Calculated results with some random noise added

α-Al2O3 (R-3c), C on O's site next to Ga on Al's site
functional: approximate DFT-HSE06
E_CBM - E(-/2-): 2.76 eV